Machine-learning estimates, not calculations

With ML-predicted r2SCAN+rVV10, we obtain for YF$_{3}$(010) [Pnma] on Mg$_{2}$Ge(110) [Fm$\bar{3}$m] an ideal work of separation of 0.91 J/m^2.

With ML-predicted r2SCAN+rVV10, we obtain for MoP(0001) [P$\bar{6}$m2] on KErTe$_{2}$(0001) [R$\bar{3}$m] (remark: this method failed a lab check: work of separation) an ideal work of separation of 0.54 J/m^2.

Calculations on LiGa(110) [Fd$\bar{3}$m] on CdZnTe$_{2}$(100) [P$\bar{4}$m2] [zincblende (110)] with ML-predicted r2SCAN+rVV10 (remark: this method failed a lab check: work of separation) yield an ideal work of separation of 1.06 J/m^2.

Calculations on ScPd$_{3}$(110) [Pm$\bar{3}$m] on BiI$_{3}$(01$\bar{1}$2) [R$\bar{3}$] with ML-predicted r2SCAN+rVV10 (remark: this method failed a lab check: work of separation) yield an ideal work of separation of 1.8 J/m^2.